ML estimates for materials that may not exist.

Calculations on Sr2Ga2Se5 in bilayer form with ML-r²SCAN+rVV10 (remark: this method failed a lab check) yield a work of separation of 0.277 J/m².

Calculations on bilayer TiBr(OH) with ML-r²SCAN+rVV10 (remark: this method failed a lab check) yield a work of separation of 0.286 J/m².

With ML-r²SCAN+rVV10, we obtain for NiZr4Br2H8O4 in bilayer form (remark: this method failed a lab check) a work of separation of 0.350 J/m².

With ML-r²SCAN+rVV10, we obtain for CdGa4N2H4Cl2 in bilayer form (remark: this method failed a lab check) a work of separation of 0.299 J/m².

Calculations on bilayer ZrSSe with ML-r²SCAN+rVV10 (remark: this method failed a lab check) yield a work of separation of 0.279 J/m².

With ML-r²SCAN+rVV10, we obtain for HgCdAsBr in bilayer form (remark: this method failed a lab check) a work of separation of 0.356 J/m².

Calculations on SnBi2Se4 in bilayer form with ML-r²SCAN+rVV10 (remark: this method failed a lab check) yield a work of separation of 0.297 J/m².

With ML-r²SCAN+rVV10, we obtain for SnMn2Se4 in bilayer form (remark: this method failed a lab check) a work of separation of 0.360 J/m².

With ML-r²SCAN+rVV10, we obtain for bilayer Nb2PdSe6 (remark: this method failed a lab check) a work of separation of 0.355 J/m².

Calculations on bilayer GeF(OH) with ML-r²SCAN+rVV10 (remark: this method failed a lab check) yield a work of separation of 0.397 J/m².

With ML-r²SCAN+rVV10, we obtain for bilayer Bi2TeSe2 (remark: this method failed a lab check) a work of separation of 0.291 J/m².

Calculations on FeI3 in bilayer form with ML-r²SCAN+rVV10 (remark: this method failed a lab check) yield a work of separation of 0.215 J/m².

Calculations on bilayer VRuS4 with ML-r²SCAN+rVV10 (remark: this method failed a lab check) yield a work of separation of 0.378 J/m².

Calculations on Nb2SiSe4 in bilayer form with ML-r²SCAN+rVV10 (remark: this method failed a lab check) yield a work of separation of 0.331 J/m².

Calculations on ScOBr in bilayer form with ML-r²SCAN+rVV10 (remark: this method failed a lab check) yield a work of separation of 0.213 J/m².

With ML-r²SCAN+rVV10, we obtain for NbCrSe5 in bilayer form (remark: this method failed a lab check) a work of separation of 0.411 J/m².